ML estimates for materials that may not exist

When Tc2Ni3Mo9C10 [I4/mmm] is calculated with ML-r2SCAN meta-GGA, the shear modulus is 190 GPa.
We ran ML-r2SCAN+rVV10 on BiSb$_{3}$S$_{2}$I$_{2}$ [#147] and found that its shear modulus is 10.8 GPa.
When Ca2MnSi [P21/m] is calculated with ML-r2SCAN meta-GGA, the shear modulus is 26.7 GPa.
When ScMn$_{2}$Tl$_{3}$Ga$_{5}$Pd$_{4}$ [#123] is calculated with ML-r2SCAN meta-GGA, the shear modulus is 21.0 GPa.
When Tl$_{2}$C$_{2}$O$_{4}$ [#14] is calculated with ML-r2SCAN meta-GGA, the shear modulus is 9.0 GPa.
When LiAcCrH$_{6}$ [#187] is calculated with ML-r2SCAN meta-GGA, the shear modulus is 35.3 GPa.
We ran ML-r2SCAN meta-GGA on PdScSe$_{2}$ [#57] and found that its shear modulus is 25.2 GPa.
We ran ML-r2SCAN meta-GGA on LaAl2BiW3O15 [Pc] and found that its shear modulus is 79 GPa.
When Mg7ZnPd7PbO24 [I4] is calculated with ML-r2SCAN+rVV10, the shear modulus is 60 GPa.
We ran ML-r2SCAN meta-GGA on KCr$_{4}$N$_{7}$ [#216] and found that its shear modulus is 30.0 GPa.
We ran ML-r2SCAN meta-GGA on AgCuTiSe$_{3}$ [#11] and found that its shear modulus is 17.7 GPa.
We ran ML-r2SCAN+rVV10 on SrTi2AsP [P-31c] and found that its shear modulus is 39.2 GPa.